Neural-network predictions for real and hypothetical materials.

| crystal | theory | remark | result |
|---|---|---|---|
| Al0.875Ga0.125P0.6875Sb0.3125/Hg0.1875Zn0.4375Mg0.375Se heterojunction on a (110) InP substrate | ML-HSE06 + spin-orbit coupling | this method failed a lab check | conduction-band edge of Hg0.1875Zn0.4375Mg0.375Se above that of Al0.875Ga0.125P0.6875Sb0.3125 -0.41 eV |
| Si1−xGex (x = 0.1875)/Ge1−xSnx (x = 0.125) heterojunction on a (001) GaP substrate | ML-HSE06 + spin-orbit coupling | this method failed a lab check | conduction-band edge of Ge0.875Sn0.125 above that of Si0.8125Ge0.1875 0.06 eV |
| Si1−xSnx (x = 0.03125)/ZnxCd1−xSe (x = 0.9375) heterojunction on a (001) Si0.75Ge0.25 substrate | ML-HSE06 + spin-orbit coupling | this method failed a lab check | conduction-band edge of Zn0.9375Cd0.0625Se above that of Si0.96875Sn0.03125 0.28 eV |
| CdS/AlxGa1−xAs (x = 0.4375) heterojunction on a (110) InP substrate | ML-HSE06 + spin-orbit coupling | this method failed a lab check | conduction-band edge of Al0.4375Ga0.5625As above that of CdS 0.51 eV |
| ZnTe/HgxZn1−xTe (x = 0.25) heterojunction on a (110) GaSb substrate | ML-HSE06 + spin-orbit coupling | this method failed a lab check | conduction-band edge of Hg0.25Zn0.75Te above that of ZnTe -0.44 eV |
| InxGa1−xN (x = 0.25)/ZnO heterojunction on a (10−10) AlN substrate | ML-HSE06 + spin-orbit coupling | this method failed a lab check | conduction-band edge of ZnO above that of In0.25Ga0.75N 0.27 eV |
| InxAl1−xN (x = 0.3125)/MgxZn1−xO (x = 0.125) heterojunction on a (10−10) In0.1875Ga0.8125N substrate | ML-HSE06 + spin-orbit coupling | this method failed a lab check | conduction-band edge of Mg0.125Zn0.875O above that of In0.3125Al0.6875N -0.08 eV |
| In0.9375Al0.0625As/GaSb on Zn0.375Cd0.625Se(001) | ML-HSE06 + spin-orbit coupling | this method failed a lab check | conduction-band edge of GaSb above that of In0.9375Al0.0625As 0.96 eV |
| InxGa1−xAs (x = 0.5)/ZnSe1−xTex (x = 0.1875) heterojunction on a (110) InP substrate | ML-HSE06 + spin-orbit coupling | this method failed a lab check | conduction-band edge of ZnSe0.8125Te0.1875 above that of In0.5Ga0.5As 0.47 eV |
| GaAs/In0.3125Ga0.6875As0.8125P0.1875 heterojunction on a (001) In0.5625Al0.4375P substrate | ML-HSE06 + spin-orbit coupling | this method failed a lab check | conduction-band edge of In0.3125Ga0.6875As0.8125P0.1875 above that of GaAs -0.15 eV |
| Zn0.5Mg0.5S0.625Se0.375/Al0.375Ga0.625As0.6875Sb0.3125 heterojunction on a (001) InP substrate | ML-HSE06 + spin-orbit coupling | this method failed a lab check | conduction-band edge of Al0.375Ga0.625As0.6875Sb0.3125 above that of Zn0.5Mg0.5S0.625Se0.375 -0.05 eV |
| Si0.125Ge0.875/Zn0.1875Cd0.8125S on Si(001) | ML-HSE06 + spin-orbit coupling | this method failed a lab check | conduction-band edge of Zn0.1875Cd0.8125S above that of Si0.125Ge0.875 -0.48 eV |
| AlN/In0.0625Al0.375Ga0.5625N heterojunction on a (0001) GaN substrate | ML-HSE06 + spin-orbit coupling | this method failed a lab check | conduction-band edge of In0.0625Al0.375Ga0.5625N above that of AlN -1.17 eV |
| In0.0625Ga0.9375As0.125Sb0.875/Hg0.3125Zn0.6875S0.5Se0.125Te0.375 heterojunction on a (001) InP substrate | ML-HSE06 + spin-orbit coupling | this method failed a lab check | conduction-band edge of Hg0.3125Zn0.6875S0.5Se0.125Te0.375 above that of In0.0625Ga0.9375As0.125Sb0.875 -0.43 eV |
| CdSe0.8125Te0.1875/Al0.125Ga0.875As0.1875Sb0.8125 on InP(001) | ML-HSE06 + spin-orbit coupling | this method failed a lab check | conduction-band edge of Al0.125Ga0.875As0.1875Sb0.8125 above that of CdSe0.8125Te0.1875 0.78 eV |
| ZnSe/In0.625Al0.375As0.875P0.125 heterojunction on a (001) CdSe substrate | ML-HSE06 + spin-orbit coupling | this method failed a lab check | conduction-band edge of In0.625Al0.375As0.875P0.125 above that of ZnSe -0.14 eV |
| ZnSe/In0.8125Al0.1875As0.75Sb0.25 heterojunction on a (001) AlSb substrate | ML-HSE06 + spin-orbit coupling | this method failed a lab check | conduction-band edge of In0.8125Al0.1875As0.75Sb0.25 above that of ZnSe -0.29 eV |
| In0.4375Ga0.5625As0.3125P0.6875/InxAl1−xAs (x = 0.3125) heterojunction on a (110) GaAs substrate | ML-HSE06 + spin-orbit coupling | this method failed a lab check | conduction-band edge of In0.3125Al0.6875As above that of In0.4375Ga0.5625As0.3125P0.6875 0.05 eV |
| GaAs1−xPx (x = 0.375)/Si1−xGex (x = 0.625) heterojunction on a (001) GaAs substrate | ML-HSE06 + spin-orbit coupling | this method failed a lab check | conduction-band edge of Si0.375Ge0.625 above that of GaAs0.625P0.375 -0.30 eV |
| AlAs/AlAs0.5625P0.4375 on MgSe(110) | ML-HSE06 + spin-orbit coupling | this method failed a lab check | conduction-band edge of AlAs0.5625P0.4375 above that of AlAs -0.22 eV |
| GaAs1−xPx (x = 0.1875)/In0.4375Ga0.5625As0.9375P0.0625 heterojunction on a (110) InAs0.25P0.75 substrate | ML-HSE06 + spin-orbit coupling | this method failed a lab check | conduction-band edge of In0.4375Ga0.5625As0.9375P0.0625 above that of GaAs0.8125P0.1875 -0.08 eV |
| Ge1−xSnx (x = 0.125)/AlxGa1−xAs (x = 0.5625) heterojunction on a (001) Si0.375Ge0.625 substrate | ML-HSE06 + spin-orbit coupling | this method failed a lab check | conduction-band edge of Al0.5625Ga0.4375As above that of Ge0.875Sn0.125 0.26 eV |
| InxGa1−xP (x = 0.5)/InAs heterojunction on a (001) In0.4375Ga0.5625P substrate | ML-HSE06 + spin-orbit coupling | this method failed a lab check | conduction-band edge of InAs above that of In0.5Ga0.5P -0.77 eV |
| InP/GaP heterojunction on a (110) In0.3125Al0.6875As substrate | ML-HSE06 + spin-orbit coupling | this method failed a lab check | conduction-band edge of GaP above that of InP 0.00 eV |
| GaAs1−xSbx (x = 0.25)/In0.125Al0.3125Ga0.5625As heterojunction on a (001) GaAs substrate | ML-HSE06 + spin-orbit coupling | this method failed a lab check | conduction-band edge of In0.125Al0.3125Ga0.5625As above that of GaAs0.75Sb0.25 0.13 eV |
| InN1−xPx (x = 0.1875)/AlAs1−xPx (x = 0.25) heterojunction on a (001) In0.875Al0.125As substrate | ML-HSE06 + spin-orbit coupling | this method failed a lab check | conduction-band edge of AlAs0.75P0.25 above that of InN0.8125P0.1875 0.73 eV |
| Si1−xGex (x = 0.25)/Si1−xGex (x = 0.1875) heterojunction on a (001) Si0.5Ge0.5 substrate | ML-HSE06 + spin-orbit coupling | this method failed a lab check | conduction-band edge of Si0.8125Ge0.1875 above that of Si0.75Ge0.25 -0.06 eV |
| In0.4375Ga0.5625As0.9375Sb0.0625/InP heterojunction on a (001) AlAs0.25Sb0.75 substrate | ML-HSE06 + spin-orbit coupling | this method failed a lab check | conduction-band edge of InP above that of In0.4375Ga0.5625As0.9375Sb0.0625 0.39 eV |
| InAs1−xPx (x = 0.6875)/ZnxMg1−xSe (x = 0.875) heterojunction on a (001) GaAs substrate | ML-HSE06 + spin-orbit coupling | this method failed a lab check | conduction-band edge of Zn0.875Mg0.125Se above that of InAs0.3125P0.6875 0.48 eV |
| In0.6875Ga0.3125As0.75Sb0.25/InAs on GaSb(001) | ML-HSE06 + spin-orbit coupling | this method failed a lab check | conduction-band edge of InAs above that of In0.6875Ga0.3125As0.75Sb0.25 -0.10 eV |
| InxAl1−xAs (x = 0.5625)/In0.4375Ga0.5625As0.6875Sb0.3125 heterojunction on a (001) Zn0.4375Cd0.5625Se substrate | ML-HSE06 + spin-orbit coupling | this method failed a lab check | conduction-band edge of In0.4375Ga0.5625As0.6875Sb0.3125 above that of In0.5625Al0.4375As -0.27 eV |
| In0.3125Ga0.6875Sb/InP on In0.125Al0.875Sb(001) | ML-HSE06 + spin-orbit coupling | this method failed a lab check | conduction-band edge of InP above that of In0.3125Ga0.6875Sb -0.29 eV |